{"compound": "Ca2Zn3Ga4Ge", "space_group": "P-4m2", "system": "(110) surface", "method": "ML-r2SCAN meta-GGA", "WF [eV]": 3.81}
{"compound": "(103) orthorhombic UFe2B6 surface", "space_group": "Immm, orthorhombic", "method": "ML-r2SCAN meta-GGA", "WF [eV]": 4.14}
{"compound": "HoGa3", "space_group": "Pm-3m", "system": "(100) surface", "method": "ML-r2SCAN meta-GGA", "WF [eV]": 4.04}
{"compound": "(110) cubic TiNiCuSn surface", "space_group": "F-43m, cubic", "method": "ML-r2SCAN meta-GGA", "WF [eV]": 4.57}
{"compound": "(111) orthorhombic V4Si2C surface", "space_group": "Pbam, orthorhombic", "method": "ML-r2SCAN meta-GGA", "WF [eV]": 4.08}
{"compound": "(001) tetragonal TiGa2 surface", "space_group": "I41/amd, tetragonal", "method": "ML-r2SCAN meta-GGA", "WF [eV]": 4.11}
{"compound": "(102) orthorhombic LaY3Ga2 surface", "space_group": "Pmc21, orthorhombic", "method": "ML-r2SCAN meta-GGA", "WF [eV]": 3.10}
{"compound": "Sc4Ir2Cu", "space_group": "R-3m", "system": "(10-11) surface", "method": "ML-r2SCAN meta-GGA", "WF [eV]": 3.06}